A fitted model's guesses for materials that may not exist (not simulated directly)

Q: What does ML-DFT (r2SCAN) give for the (11-20) surface of Th2Zr6N (P-3m1)?
A: The E_vac − E_F is 3.32 eV.

Q: What does ML-DFT (r2SCAN) give for a monoclinic Cu5Mg(10-1) slab (C2/m, no. 12)?
A: The E_vac − E_F is 4.13 eV.

Task: estimate the ML-DFT (r2SCAN) result for a tetragonal V4Ag11(201) slab (P42/mnm, no. 136).
Answer: E_vac − E_F 4.22 eV

Task: estimate the ML-DFT (r2SCAN) result for the (0001) surface of Sc18Sn8As3PS6 (P-6m2).
Answer: E_vac − E_F 4.49 eV

Task: estimate the ML-DFT (r2SCAN) result for a hexagonal ZnCuZr(10-12) slab (P63/mmc, no. 194).
Answer: E_vac − E_F 3.90 eV

Q: What does ML-DFT (r2SCAN) give for an orthorhombic Hg3Mg9Gd4(010) slab (Pbam, no. 55)?
A: The E_vac − E_F is 3.34 eV.

Q: What does ML-DFT (r2SCAN) give for an orthorhombic Au2V(011) slab (Immm, no. 71)?
A: The E_vac − E_F is 4.60 eV.

Task: estimate the ML-DFT (r2SCAN) result for a tetragonal Al2Hf3(211) slab (P4/mbm, no. 127).
Answer: E_vac − E_F 4.00 eV